Surrogate-model predictions

At the ML-r2SCAN+rVV10 level, cubic ScPt(110) on a cubic NaI(110) substrate (remark: this method failed a lab check: work of separation) shows a work of separation (WoS) of 0.6 J/m². According to ML-r2SCAN+rVV10, cubic Rh(110) on a hexagonal Ru(10$\bar{1}$0) substrate has a work of separation (WoS) of 4.8 J/m². According to ML-r2SCAN+rVV10, monoclinic Nb$_{6}$C$_{5}$(110) on a tetragonal Ta$_{4}$N$_{5}$(100) substrate has a work of separation (WoS) of 2.8 J/m². At the ML-r2SCAN+rVV10 level, Fm-3m TiC(100) on F-43m HoAuSn(110) (remark: this method failed a lab check: work of separation) shows a work of separation (WoS) of 2 J/m². According to ML-r2SCAN+rVV10, Li(110) on a Ta$_{2}$Si(112) substrate (remark: this method has passed no lab check, and failed one on pairs that react) has an interfacial cleavage energy of 2.1 J/m². According to ML-r2SCAN+rVV10, Pm-3m HoHg(100) on P4/mmm BaNb4O6(100) has a work of separation (WoS) of 2.9 J/m². At the ML-r2SCAN+rVV10 level, cubic ZnTe(110) on a tetragonal Mg$_{2}$NF(001) substrate shows a work of separation (WoS) of 0.5 J/m². According to ML-r2SCAN+rVV10, tetragonal IrO$_{2}$(101) on a monoclinic Nb$_{2}$Se(001) substrate has a work of separation (WoS) of 2.3 J/m². At the ML-r2SCAN+rVV10 level, tetragonal MnPt(110) on a hexagonal Sm(0001) substrate shows a work of separation (WoS) of 3 J/m². At the ML-r2SCAN+rVV10 level, orthorhombic Ag$_{2}$GeS$_{3}$(110) on a cubic CdTe(100) substrate shows a work of separation (WoS) of 0.7 J/m². At the ML-r2SCAN+rVV10 level, cubic RbBr(100) on a cubic Cu$_{3}$TaS$_{4}$(100) substrate shows a work of separation (WoS) of 0.5 J/m². According to ML-r2SCAN+rVV10, orthorhombic CdP$_{2}$(110) on a monoclinic LaNbO$_{4}$(010) substrate has a work of separation (WoS) of 0.6 J/m². At the ML-r2SCAN+rVV10 level, P42/n Zr3Ge(100) on C2/m Sr2Ru3O10(10-1) shows a work of separation (WoS) of 6.2 J/m². At the ML-r2SCAN+rVV10 level, orthorhombic HfSi(110) on a rhombohedral LaAlO$_{3}$(10$\bar{1}$4) substrate (remark: this method failed a lab check: work of separation) shows a work of separation (WoS) of 1.9 J/m². According to ML-r2SCAN+rVV10, cubic PdSb$_{2}$(111) on a monoclinic Pt$_{6}$Si$_{5}$(001) substrate has a work of separation (WoS) of 2.3 J/m². According to ML-r2SCAN+rVV10, tetragonal Ti$_{5}$Se$_{4}$(100) on a cubic Ta$_{3}$Al$_{2}$C(100) substrate has a work of separation (WoS) of 1.9 J/m². At the ML-r2SCAN+rVV10 level, cubic VTc(100) on a cubic LaRu$_{2}$(100) substrate shows a work of separation (WoS) of 4.9 J/m². According to ML-r2SCAN+rVV10, cubic ScAl$_{3}$(110) on a rhombohedral BaTiF$_{6}$(01$\bar{1}$2) substrate (remark: this method failed a lab check: work of separation) has a work of separation (WoS) of 0.9 J/m². At the ML-r2SCAN+rVV10 level, cubic KF(100) on a rhombohedral IrF$_{3}$(10$\bar{1}$4) substrate shows a work of separation (WoS) of 1.4 J/m². At the ML-r2SCAN+rVV10 level, TiAl(101) on a Nb$_{2}$O$_{5}$(110) substrate (remark: this method failed a lab check: a work of adhesion's change between two substrates) shows an interfacial cleavage energy of 2.2 J/m². At the ML-r2SCAN+rVV10 level, Pnma NaMgF3(010) on I-42d ZnGeP2(100) shows a work of separation (WoS) of 0.6 J/m². According to ML-r2SCAN+rVV10, tetragonal Ti$_{5}$Se$_{4}$(100) on a tetragonal AgAlTe$_{2}$(101) substrate (remark: this method failed a lab check: work of separation) has a work of separation (WoS) of 0.4 J/m². According to ML-r2SCAN+rVV10, P63/mmc Ti3Al(10-10) on P-3m1 CaMg2Sb2(10-11) (remark: this method failed a lab check: work of separation) has a work of separation (WoS) of 1.7 J/m². According to ML-r2SCAN+rVV10, hexagonal Pt$_{2}$B(0001) on an orthorhombic Li$_{2}$PdO$_{2}$(011) substrate (remark: this method failed a lab check: work of separation) has a work of separation (WoS) of 1.2 J/m².